Rb3PoF in Imm2 / ML-r2SCAN shifted to the HSE06 gap+SOC / n_∞: 1.96
N2Cr3Ge in P63/mmc / ML-r2SCAN / imaginary dielectric function ε_2 (interband only) at 2 eV: 20.2
TaNbSn in I4/mmm / ML-r2SCAN / DOS at E_F: 0.467 per eV per atom
Ca6Fe20P13 in P-6 / ML-r2SCAN (remark: probably metallic, and in good metals electrons carry most of the heat) / minimum lattice thermal conductivity: 1.23 W/m·K